Machine-learning estimates, not calculations

Q: What does ML-predicted r2SCAN+rVV10 give for Re(10-10) [P6₃/mmc] with a Cr₃C(011) [Pnma] overlayer?
A: The ideal work of separation is 6.1 J m⁻².

Task: estimate the ML-predicted r2SCAN+rVV10 result for P63/mmc Mg(0001) on Pm-3m ThTe(111).
Answer: ideal work of separation 1.47 J m⁻²

Task: estimate the ML-predicted r2SCAN+rVV10 result for LaTe(100) [Fm-3m] with a NbGa₃(112) [I4/mmm] overlayer.
Answer: ideal work of separation 1.55 J m⁻²

Task: estimate the ML-predicted r2SCAN+rVV10 result for Pd₃P₂S₈(0001) [P-3m1] with a Zr₂InN(0001) [P6₃/mmc] overlayer (remark: this method failed a lab check: work of separation).
Answer: ideal work of separation 3.32 J m⁻²